* DyHoRb₂S₄ (P1̄, No. 2): ML-r²SCAN+rVV10 hole mass 0.97 mₑ
* As₂BaGeO₈ (C2/m, No. 12): an ML model of a calculation of effective masses (r²SCAN on HSE06's structure, without spin-orbit coupling) ⟨m_h*⟩ 2.33 mₑ
* FGe₄Na₅O₁₆Tb₄ (I4̄, No. 82): ML-DFT-r2SCAN hole mass 10.7 mₑ
* PaRb₃S₆Sn₂ (C2/m, No. 12): ML-r²SCAN+rVV10 hole mass 0.91 mₑ
* Cu₂(NO₃)₄·5H₂O (C2/c, No. 15): ML-r²SCAN+U hole mass 19.6 mₑ
* H₁₃N₄O₉S₄Zn (P1̄, No. 2): ML-r²SCAN+rVV10 hole mass 13.4 mₑ
* BBaNaS₃ (Pnma, No. 62): ML-DFT-r2SCAN hole mass 1.32 mₑ
* Bi₂Cs₂Hf (Ibam, No. 72): ML-r²SCAN+rVV10 hole mass 0.42 mₑ
* C₁₂H₈N₂O₇F (Cc, No. 9): ML-r²SCAN+rVV10 hole mass 14.4 mₑ
* Er₂MgSe₄ (Pnma, No. 62): ML-r²SCAN+rVV10 hole mass 0.80 mₑ
* CuC₈O₂As₂H₁₀I₂ (P1̄, No. 2): ML-r²SCAN+rVV10 hole mass 6.7 mₑ
* Mg3ZrO5 (Pmma): ML-DFT-r2SCAN hole mass 1.90 mₑ
* Y7Mn8TiTe8O48 (P-1): ML-r²SCAN+U hole mass 10.9 mₑ
* Be₃K₂O₄ (Pmmm, No. 47): ML-r²SCAN+rVV10 hole mass 2.63 mₑ
* Na₃PaS₆Sr₂ (P3̄m1, No. 164): ML-r²SCAN+rVV10 hole mass 2.39 mₑ
* GaS₄SbSr (P2₁/m, No. 11): ML-r²SCAN+rVV10 hole mass 1.32 mₑ
* BaF₈K₂U (I4̄m2, No. 119): ML-r²SCAN+U hole mass 47 mₑ
* Ba₃H₂O₆Si₂ (Pmn2₁, No. 31): ML-r²SCAN+rVV10 hole mass 5.0 mₑ
* I₈K₃Li₃V (R3̄m, No. 166): ML-r²SCAN+U+rVV10 hole mass 8.4 mₑ
* CsI₅MgZn (C2/c, No. 15): ML-r²SCAN+rVV10 hole mass 1.85 mₑ
* Na2TcBr6 (R-3): ML-r²SCAN+rVV10 hole mass 3.06 mₑ
* Bi₁₅InPb₉S₃₃ (C2/m, No. 12): ML-DFT-r2SCAN hole mass 1.12 mₑ
* C₇H₇AlN₂O (P2₁/c, No. 14): ML-r²SCAN+rVV10 hole mass 5.1 mₑ
* CsSe₂Tb (R3̄m, No. 166): ML-r²SCAN+rVV10 hole mass 0.73 mₑ